Learned estimates of DFT results (not simulated directly)

We ran ML-r2SCAN with HSE06's shift on Hf₀.₇₂Ge₀.₂₃Ti₀.₀₅O₂ glass (remark: a learned potential made the glass; this method failed a lab check) and found that its predicted Tauc gap is 4.7 eV. When Ga₉Se₄₅Te₄₆ glass is calculated with ML-r2SCAN with HSE06's shift (remark: a learned potential made the glass; this method failed a lab check), the predicted Tauc gap is 0.7 eV. We ran ML-r2SCAN with HSE06's shift on B₀.₅₈Ta₀.₄₂O₁.₉₂ glass (remark: a learned potential made the glass; this method failed a lab check) and found that its predicted Tauc gap is 5.0 eV. We ran ML-r2SCAN with HSE06's shift on amorphous Sn47Ga24Hf18S11 oxide (remark: a learned potential made the glass; this method failed a lab check) and found that its predicted Tauc gap is 3.3 eV. When Bi₀.₃₄Zn₀.₃₄Zr₀.₃₂O₁.₄₉ glass is calculated with ML-r2SCAN with HSE06's shift (remark: a learned potential made the glass; this method failed a lab check), the predicted Tauc gap is 3.5 eV. We ran ML-r2SCAN with HSE06's shift on Hf₀.₇Y₀.₂₂Ti₀.₀₈O₁.₈₉ glass (remark: a learned potential made the glass; this method failed a lab check) and found that its predicted Tauc gap is 4.5 eV. When amorphous Cu75Al25 oxide is calculated with ML-r2SCAN with HSE06's shift (remark: a learned potential made the glass; this method failed a lab check), the predicted Tauc gap is 3.4 eV. We ran ML-r2SCAN with HSE06's shift on Ti₀.₅Ge₀.₃₇Zr₀.₁₃O₂ glass (remark: a learned potential made the glass; this method failed a lab check) and found that its predicted Tauc gap is 4.3 eV. When amorphous Al68Si25Y7 oxynitride with 50% N is calculated with ML-r2SCAN with HSE06's shift (remark: a learned potential made the glass; this method failed a lab check), the predicted Tauc gap is 4.6 eV. We ran ML-r2SCAN with HSE06's shift on HfOxNy glass (N/(N+O) = 0.74) (remark: a learned potential made the glass; this method failed a lab check) and found that its predicted Tauc gap is 2.9 eV. We ran ML-r2SCAN with HSE06's shift on Hf₀.₄Ta₀.₃₂Si₀.₂₈O₂.₁₆ glass (remark: a learned potential made the glass; this method failed a lab check) and found that its predicted Tauc gap is 5.1 eV. When amorphous Hf57Zr24Si19 oxide is calculated with ML-r2SCAN with HSE06's shift (remark: a learned potential made the glass; this method failed a lab check), the predicted Tauc gap is 5.4 eV. When Ge₃₂Sb₁₆Se₅₂ glass is calculated with ML-r2SCAN with HSE06's shift (remark: a learned potential made the glass; this method failed a lab check), the predicted Tauc gap is 0.9 eV. When Si₀.₆₇Al₀.₃₃OxNy glass (N/(N+O) = 0.19) is calculated with ML-r2SCAN with HSE06's shift (remark: a learned potential made the glass; this method failed a lab check), the predicted Tauc gap is 5.8 eV. When amorphous Sr35Ti23Si23Al19 oxide is calculated with ML-r2SCAN with HSE06's shift (remark: a learned potential made the glass; this method failed a lab check), the predicted Tauc gap is 4.8 eV. When As₂₃Ge₁₆S₂₅Se₃₆ glass is calculated with ML-r2SCAN with HSE06's shift (remark: a learned potential made the glass; this method failed a lab check), the predicted Tauc gap is 1.9 eV. When amorphous Si81Y19 oxynitride with 48% N is calculated with ML-r2SCAN with HSE06's shift (remark: a learned potential made the glass; this method failed a lab check), the predicted Tauc gap is 4.8 eV. We ran ML-r2SCAN with HSE06's shift on Si₀.₆₂Y₀.₃₂Ba₀.₀₆O₁.₇₈ glass (remark: a learned potential made the glass; this method failed a lab check) and found that its predicted Tauc gap is 6.5 eV. When Al₀.₇₂Bi₀.₂₈O₁.₅ glass is calculated with ML-r2SCAN with HSE06's shift (remark: a learned potential made the glass; this method failed a lab check), the predicted Tauc gap is 4.0 eV. We ran ML-r2SCAN with HSE06's shift on Ge₀.₄₇B₀.₃₅Si₀.₁₈O₁.₈₂₅ glass (remark: a learned potential made the glass; this method failed a lab check) and found that its predicted Tauc gap is 5.7 eV. We ran ML-r2SCAN with HSE06's shift on amorphous Mo39Al37Ca24 oxide (remark: a learned potential made the glass; this method failed a lab check) and found that its predicted Tauc gap is 4.3 eV. We ran ML-r2SCAN with HSE06's shift on amorphous B59Ge41 oxide (remark: a learned potential made the glass; this method failed a lab check) and found that its predicted Tauc gap is 6.0 eV. When As₇Ga₂₀Sb₂₃Te₅₀ glass is calculated with ML-r2SCAN with HSE06's shift (remark: a learned potential made the glass; this method failed a lab check), the predicted Tauc gap is 0.7 eV. When amorphous Al56Ni44 oxide is calculated with ML-r2SCAN with HSE06's shift (remark: a learned potential made the glass; this method failed a lab check), the predicted Tauc gap is 4.4 eV. When Hf₀.₄₈B₀.₃₄Sn₀.₁₈OxNy glass (N/(N+O) = 0.18) is calculated with ML-r2SCAN with HSE06's shift (remark: a learned potential made the glass; this method failed a lab check), the predicted Tauc gap is 3.9 eV. When La₀.₅₉Si₀.₂₅Te₀.₁₆O₁.₇₀₅ glass is calculated with ML-r2SCAN with HSE06's shift (remark: a learned potential made the glass; this method failed a lab check), the predicted Tauc gap is 4.4 eV. When Al₀.₅₅Nb₀.₂₄Zr₀.₂₁O₁.₈₄₅ glass is calculated with ML-r2SCAN with HSE06's shift (remark: a learned potential made the glass; this method failed a lab check), the predicted Tauc gap is 4.5 eV. When amorphous La45Ti38Sc17 oxide is calculated with ML-r2SCAN with HSE06's shift (remark: a learned potential made the glass; this method failed a lab check), the predicted Tauc gap is 4.6 eV. We ran ML-r2SCAN with HSE06's shift on Y₀.₅₈Ga₀.₂₇W₀.₁₅O₁.₇₂₅ glass (remark: a learned potential made the glass; this method failed a lab check) and found that its predicted Tauc gap is 4.4 eV. We ran ML-r2SCAN with HSE06's shift on Si₀.₈₁Mg₀.₁₉OxNy glass (N/(N+O) = 0.35) (remark: a learned potential made the glass; this method failed a lab check) and found that its predicted Tauc gap is 5.4 eV. When Hf₀.₄₃Al₀.₃₁B₀.₂₆OxNy glass (N/(N+O) = 0.28) is calculated with ML-r2SCAN with HSE06's shift (remark: a learned potential made the glass; this method failed a lab check), the predicted Tauc gap is 4.2 eV. When Hf₁₇Se₈₃ glass is calculated with ML-r2SCAN with HSE06's shift (remark: a learned potential made the glass; this method failed a lab check), the predicted Tauc gap is 1.6 eV.